## VIr5Cu2 in I4/mmm
ML-r²SCAN results
ε2 at 2 eV excluding the intraband (Drude) term: 43.5

## C₁₆H₁₂FClO₂S in P1̄
ML-r²SCAN+rVV10 results
density of states effective mass for electrons: 6.9 mₑ